Approximate values: calculated results with some random noise added.

In this work, the Schottky barrier height for electrons for cadmium selenide (0001) covered by tungsten digermanide (remark: this method failed a lab check: a barrier's change between two contacts on one III–V crystal; this method failed a lab check: a barrier's change between two nitrides or other such compounds on Si or Ge) at the approximate r2SCAN with HSE06 band edges level is about -0.59 eV.
Modelling Be on Al's site next to Li on Al's site in wurtzite AlN (P63mc) with approximate HSE06, one finds that the binding energy Eb for (Be(Al)–Li(Al))^+ from Be(Al)^0 + Li(Al)^+ (positive if bound) is about 0.27 eV.
In approximate r2SCAN, the segregation energy E_seg from the Si0.75Ge0.25 interior associated with interstitial O at the Si0.75Ge0.25/Si(001) interface (impurity sheet density 0.84×10¹⁴ cm⁻²) (remark: the alloy is an ordered stand-in; a nearly equal site gives another shift) is about 0.01 eV.
With exchange and correlation described by approximate r2SCAN, the valence band offset Ev(Si0.75Ge0.25) − Ev(Si) for the interface of Si0.75Ge0.25 on Si(110) (remark: the alloy is an ordered stand-in) is 0.28 eV.
At the approximate r2SCAN+rVV10 with HSE06 band edges level, the conduction band offset Ec(WTe2) − Ec(PtS2) for monolayer tungsten ditelluride stacked on monolayer platinum disulfide is about 0.1 eV.
Q: What is the approximate HSE06 metastable trap depth Ec − Et (0/-) for the O self-interstitial neighboring Hf replacing Ga (O(i)–Hf(Ga)) in beta-gallium sesquioxide (C2/m, no. 12)? A: about 1.7 eV.
With the approximate HSE06 functional, the barrier to long-range migration in three dimensions for Hf diffusing interstitially in gallium monoarsenide (GaAs) (+2 charge state, unpaired electrons: 2) (remark: The search reached its limit of time before it had tried every likely hop, so a lower path is likelier than usual; If the spin changes on the way, to 0 unpaired electrons, the barrier in r2SCAN could be as low as 0.98 eV; If the spin changes on the way, to 0 unpaired electrons, the barrier in HSE06 could be as low as 1.01 eV) works out to about 2.0 eV.
Here the binding energy Eb for neutral pair from neutral constituents (positive if bound) for H in an interstitial position neighboring H in an interstitial position (H(i)–H(i)) in zircon (ZrSiO4) is given by approximate HSE06 as 3.60 eV.
Here the lowest energy found at a separation of 3.61 Å relative to the nearest-neighbor pair (charge state 0) for P replacing C neighboring B replacing Si (P(C)–B(Si)) in 4H-carborundum (remark: B_Si–P_C(0) can rearrange into a lower defect) is given by approximate r2SCAN as about 1.39 eV.
In the case of Ru3Hf on a-Al2O3 (remark: a learned potential made the glass), the work per unit area to separate the interface without relaxation from approximate r2SCAN is 2.53 J/m².
The approximate HSE06 with spin–orbit coupling prediction for the valence band offset Ev(GaSb) − Ev(GaAs0.1875Sb0.8125) of GaSb/GaAs0.1875Sb0.8125 on GaSb(001) is 0.02 eV.
